CuFeSeS (I212121) by ML-hybrid DFT (HSE06) -> predicted VBM–CBM gap 1.24 eV
Ra3Lu4O9 (R3) by ML-DD-RSH-CAM with spin-orbit coupling -> predicted VBM–CBM gap 5.80 eV